Output of a DFT surrogate for materials that may not exist (not first-principles results):

ML-r²SCAN run on At1 O2 Te1 Zr2 (space group P-31m) (remark: without LO-TO splitting) finished: top zone-centre optical mode = 522 cm^-1
ML-GGA-PBEsol run on Ac1 Ga1 O3 (space group Pnma) (remark: without LO-TO splitting) finished: top zone-centre optical mode = 679 cm^-1
ML-r²SCAN run on Sn3W2O9 (space group C2) (remark: without LO-TO splitting) finished: top zone-centre optical mode = 930 cm^-1
ML-r²SCAN+rVV10 run on TiSiS4 (space group C2/m) (remark: without LO-TO splitting) finished: top zone-centre optical mode = 517 cm^-1
ML-r²SCAN run on Ca3 In4 O10 Zn1 (space group P31m) (remark: without LO-TO splitting) finished: top zone-centre optical mode = 622 cm^-1
ML-r²SCAN run on EuZnSbF (space group P4/nmm) (remark: without LO-TO splitting) finished: top zone-centre optical mode = 247 cm^-1
ML-r²SCAN run on Hf1 Nd1 O5 Pr1 (space group P2/c) (remark: without LO-TO splitting) finished: top zone-centre optical mode = 725 cm^-1
ML-r²SCAN+U run on As4 Ba1 Fe2 O14 (space group P-1) (remark: without LO-TO splitting) finished: top zone-centre optical mode = 958 cm^-1
ML-r²SCAN+U run on Fe1 Na1 P1 S4 (space group Pnma) (remark: without LO-TO splitting) finished: top zone-centre optical mode = 570 cm^-1
ML-r²SCAN+U run on Co3 Cr1 O16 V4 (space group C2) (remark: without LO-TO splitting) finished: top zone-centre optical mode = 954 cm^-1
ML-r²SCAN+rVV10 run on Ir1 Mg1 S3 (space group C2/m) (remark: without LO-TO splitting) finished: top zone-centre optical mode = 422 cm^-1
ML-HSEsol run on CdGe3S4 (space group Fdd2) (remark: without LO-TO splitting) finished: top zone-centre optical mode = 336 cm^-1
ML-r²SCAN run on Sr2VO4Br (space group Pbcm) (remark: without LO-TO splitting) finished: top zone-centre optical mode = 907 cm^-1
ML-r²SCAN run on Al1 As2 Mn1 (space group I-42d) (remark: without LO-TO splitting) finished: top zone-centre optical mode = 335 cm^-1
ML-r²SCAN run on antimony phosphate (space group P3121) (remark: without LO-TO splitting) finished: top zone-centre optical mode = 1161 cm^-1
ML-r²SCAN+U run on La2 Mn1 O6 (space group C2/c) (remark: without LO-TO splitting) finished: top zone-centre optical mode = 888 cm^-1
ML-r²SCAN run on P1 S3 Y3 (space group R3c) (remark: without LO-TO splitting) finished: top zone-centre optical mode = 350 cm^-1
ML-r²SCAN run on Ba1 Ca1 O6 Sr1 W1 (space group Pc) (remark: without LO-TO splitting) finished: top zone-centre optical mode = 820 cm^-1
ML-r²SCAN+rVV10 run on cadmium germanium phosphide (space group I-42d) (remark: without LO-TO splitting) finished: top zone-centre optical mode = 387 cm^-1
ML-r²SCAN run on CaAl2O4 (space group Pnma) (remark: without LO-TO splitting) finished: top zone-centre optical mode = 780 cm^-1
ML-r²SCAN run on Ag3 P1 Se4 (space group Pmn21) (remark: without LO-TO splitting) finished: top zone-centre optical mode = 411 cm^-1
ML-r²SCAN run on Al3 B3 Ga2 O12 (space group P21/c) (remark: without LO-TO splitting) finished: top zone-centre optical mode = 1254 cm^-1
ML-r²SCAN run on Na2 O12 Ti4 Zn3 (space group P-1) (remark: without LO-TO splitting) finished: top zone-centre optical mode = 800 cm^-1
ML-r²SCAN+rVV10 run on radium oxide (space group C2) (remark: without LO-TO splitting) finished: top zone-centre optical mode = 265 cm^-1